Estimated by a model fitted to DFT

crystal; theory; remark; work of separation [J/m²]
HfSi₂(010)/GaS(0001) junction; surrogate r²SCAN+rVV10; this method failed a lab check: work of separation; 0.91